Machine-learning estimates, not calculations

## interface between Cu3Au(111) and Ga2O3(100) (β-gallia structure)
ML-r2SCAN+rVV10 results
remark: this method failed a lab check: a work of adhesion's change between two substrates
interface separation energy: 0.75 J/m²

## P4/mmm Ba2Nb5O9(001) on P6/mmm HfB2(0001)
ML-r2SCAN+rVV10 results
work of separation per unit area: 2.36 J/m²

## R-3m LiPb(10-11) on Pnma Sr2Ge(001)
ML-r2SCAN+rVV10 results
remark: this method failed a lab check: work of separation
work of separation per unit area: 0.99 J/m²

## cubic BaS(100) on a cubic RuSi(100) substrate
ML-r2SCAN+rVV10 results
work of separation per unit area: 1.62 J/m²

## interface between Ir(001) and Mo-terminated Mo2B(001) (CuAl2 type)
ML-r2SCAN+rVV10 results
remark: this method has passed no lab check, and failed one on pairs that react
interface separation energy: 6.32 J/m²

## GdFeO3-type SrRuO3(100) on a cubic KCl(110) substrate
ML-r2SCAN+rVV10 results
remark: this method failed a lab check: work of separation
work of separation per unit area: 0.55 J/m²

## orthorhombic PtGe2(010) on a tetragonal PdHg(101) substrate
ML-r2SCAN+rVV10 results
work of separation per unit area: 1.94 J/m²

## tetragonal TiAl(101) on a monoclinic CoGe(100) substrate
ML-r2SCAN+rVV10 results
work of separation per unit area: 3.46 J/m²

## Pb(001) on Sr-ended SrHfO3(101) (orthorhombic perovskite structure)
ML-r2SCAN+rVV10 results
remark: this method failed a lab check: a work of adhesion's change between two substrates
interface separation energy: 0.66 J/m²

## cubic Cu3TaSe4(110) on an ilmenite-type CaSnO3(10-14) substrate
ML-r2SCAN+rVV10 results
work of separation per unit area: 0.99 J/m²

## I41/amd YSi2(001) on I-42d CdSnP2(100)
ML-r2SCAN+rVV10 results
remark: this method failed a lab check: work of separation
work of separation per unit area: 1.21 J/m²

## I4/mmm Pt2Si(112) on R-3c AlF3(10-14)
ML-r2SCAN+rVV10 results
remark: this method failed a lab check: work of separation
work of separation per unit area: 0.33 J/m²

## Sr(001) on TiSi2(111) (C54 structure)
ML-r2SCAN+rVV10 results
remark: this method has passed no lab check, and failed one on pairs that react
interface separation energy: 1.57 J/m²

## cubic ScS(100) on a hexagonal MnAs(10-10) substrate
ML-r2SCAN+rVV10 results
work of separation per unit area: 1.01 J/m²

## tetragonal TiAl(001) on a rhombohedral Ti2O3(0001) substrate
ML-r2SCAN+rVV10 results
work of separation per unit area: 2.76 J/m²

## Pm-3m TbHg(110) on Fm-3m KF(100)
ML-r2SCAN+rVV10 results
remark: this method failed a lab check: work of separation
work of separation per unit area: 0.47 J/m²

## tetragonal Sr4As2O(001) on a rhombohedral Fe2O3(10-11) substrate
ML-r2SCAN+rVV10 results
work of separation per unit area: 1.94 J/m²

## tetragonal WSi2(001) on a cubic ZnSe(110) substrate
ML-r2SCAN+rVV10 results
remark: this method failed a lab check: work of separation
work of separation per unit area: 0.95 J/m²

## R-3m B(01-12) on R-3c Al2O3(01-12)
ML-r2SCAN+rVV10 results
work of separation per unit area: 2.71 J/m²

## hexagonal SrAg5(10-10) on a wurtzite-derived Mg2PN3(100) substrate
ML-r2SCAN+rVV10 results
remark: this method failed a lab check: work of separation
work of separation per unit area: 1.21 J/m²

## Ni(001) on Sc-ended ScB2(11−21) (aluminium diboride structure)
ML-r2SCAN+rVV10 results
remark: this method has passed no lab check, and failed one on pairs that react
interface separation energy: 3.9 J/m²

## tetragonal Ta3B2(100) on a cubic ZnSe2(100) substrate
ML-r2SCAN+rVV10 results
remark: this method failed a lab check: work of separation
work of separation per unit area: 3.19 J/m²

## tetragonal Ni2B(101) on a trigonal CaZn2As2(10-11) substrate
ML-r2SCAN+rVV10 results
remark: this method failed a lab check: work of separation
work of separation per unit area: 2.11 J/m²

## Pm-3n W(111) on R-3m Cs2O(0001)
ML-r2SCAN+rVV10 results
remark: this method failed a lab check: work of separation
work of separation per unit area: 1.34 J/m²